Neural-network predictions for known or invented materials (not first-principles results):

FeK2O8RaV2 (R3m); ML-r2SCAN+U; estimated band gap: 2.05 eV
Ce2O10UY2 (R-3m); ML-r²SCAN; G: 81 GPa
Cu2La8Pt (C2/m); ML-r²SCAN; estimated band gap: 0.00 eV
1L-BiOI/Cd(10-10) interface; ML-r2SCAN+rVV10 with HSE06 band edges (remark: this method failed a lab check); Schottky barrier Φn: -0.42 eV
AcAgO2 (P63/mmc), (0001)-oriented surface; ML-r²SCAN; VBM depth below vacuum: 4.10 eV
amorphous As57Ti43 oxide; an ML model of a learned potential; mass density ρm: 3.80 g/cm³
Zn0.64Sr0.24In0.12Ox glass; ML-r2SCAN+rVV10 (remark: a learned potential made the glass); ΔEf: -1.92 eV atom⁻¹
BKLi2N2 (I4/mmm), (100)-oriented surface; ML-r²SCAN; surface formation energy: 0.65 J m-2
BeNi6Si (C2/m); ML-r²SCAN; ħω_p: 4.07 eV
Sr(001) on Ta3N5(110) (pseudobrookite structure); ML-r2SCAN+rVV10 with HSE06 band edges; Schottky barrier Φn: 0.08 eV
Ca2PdSr (Immm); ML-r2SCAN+rVV10; ħω_p: 3.12 eV
TaPt3/InGaAs2(001) Schottky contact; ML-r²SCAN; interface energy per unit area: 1.03 J m-2
In2O3/InP insulator-semiconductor interface; ML-r2SCAN with hybrid band edges (remark: a learned potential made the glass; this method failed a lab check); conduction band lineup (In2O3 measured from InP): -0.82 eV
LuOF (lutetium oxide fluoride) (P4/nmm), O antisite on the F site; ML-DD-RSH-CAM (remark: further charges may be stable); transition level ε(0/-1) measured from the VBM: 2.27 eV
As–Sb–S glass (69 at.% As, 14 at.% Sb and 17 at.% S); ML-r²SCAN (remark: a learned potential made the glass); static dielectric constant ε0: 20.0
FeKO6Sr2 (C2/m); ML-r2SCAN+U; estimated band gap: 0.10 eV
As2O8SrZr (I-4m2); ML-r²SCAN; high-frequency relative permittivity: 3.59
As–Sb–Te glass (29 at.% As, 28 at.% Sb and 43 at.% Te); ML-r2SCAN+rVV10 (remark: a learned potential made the glass); Young's modulus of elasticity: 22.8 GPa
VNi2/diamond(100) Schottky contact; ML-r2SCAN with HSE06 band edges (remark: this method failed a lab check); Schottky barrier Φn: 4.07 eV
Ba3PtLu10O20 (C2/m); ML-r²SCAN; effective mass of holes: 4.9 m0
BiMg14Ni (P-6m2); ML-r²SCAN; ΔEf: 0.01 eV atom⁻¹
Al3CMo4N2Sc2 (Cmcm); ML-r²SCAN; unscreened plasma frequency ωp from the r²SCAN functional: 2.61 eV
Cu7MgSc5Y2Zr4 (Immm); ML-r²SCAN; G: 37.9 GPa
Ba3HfS5 (P4/mmm); ML-r²SCAN; high-frequency relative permittivity: 5.64